Neural-network predictions for materials that may not exist

Crystal, Symmetry, Functional, Result
CoGeLaN, "P4/nmm, No. 129", ML-r2SCAN, colour CIELAB (L*) 65
strontium nitride fluoride, "P2_1/c, No. 14", ML-r2SCAN, net magnetic moment 0.00 μB/atom
AuBiTi3, "Pm-3m, No. 221", ML-r2SCAN, lowest plasmon 14 eV
EuO6Ra2V, "Fm-3m, No. 225", ML-r2SCAN, volume 15 Å³/atom